Machine-learning estimates, not calculations

formula	theory	work of separation W_sep [J/m^2]
TiGa₃(001)/YGe(001) interface	ML-predicted r2SCAN+rVV10	2.07